ML estimates for real and hypothetical materials

1. CaCdZn2Se4 (I-42m), neutral Zn vacancy, Zn-rich: ML-r2SCAN+rVV10 E_f 3.68 eV
2. CaBa3Ti4O12 (Im-3, #204), neutral O vacancy, O-rich limit: ML-r²SCAN E_f 5.04 eV
3. La2MnN3 (C2/c, #15), neutral Mn vacancy, Mn-rich limit: ML-r²SCAN E_f 2.69 eV
4. Ag3NbO4 (P-43n, #218), neutral O vacancy, O-rich limit: ML-HSE06 E_f 2.98 eV
5. BaRaSr2BeO5 (P-3, #147), neutral O vacancy, O-rich limit: ML-r²SCAN E_f 6.28 eV
6. Lu4CO4 (Cmc21), neutral O vacancy, O-rich: ML-r²SCAN E_f 6.72 eV
7. CaMnHf2Se6 (Cmc21, #36), neutral Hf vacancy, Hf-rich limit: ML-r²SCAN E_f 5.85 eV
8. iron chromium sulfide (C2/m, #12), neutral Cr vacancy, Cr-rich limit: ML-r²SCAN E_f 3.18 eV
9. NbMo (P4mm), neutral Mo vacancy, Mo-rich: ML-r²SCAN E_f 3.41 eV
10. MnZn15PRuRh (C2/m), neutral P vacancy, P-rich: ML-r²SCAN E_f 1.25 eV
11. CuFeAs4S8 (F-43m, #216), neutral S vacancy, S-rich limit: ML-r²SCAN E_f 0.98 eV
12. BaZr2Bi2 (I4/mmm, #139), neutral Ba vacancy, Ba-rich limit: ML-r2SCAN+rVV10 E_f 2.71 eV
13. AgBiMo2O8 (I-4, #82), neutral O vacancy, O-rich limit: ML-r²SCAN E_f 3.98 eV
14. ZrSnO4 (I41/a, #88), neutral O vacancy, O-rich limit: ML-HSE06 E_f 3.70 eV
15. MnH2CPO6 (C2/m, #12), neutral P vacancy, P-rich limit: ML-r2SCAN+U E_f 9.49 eV
16. Ca7ZrB2N8 (P2), neutral N vacancy, N-rich: ML-r²SCAN E_f 2.64 eV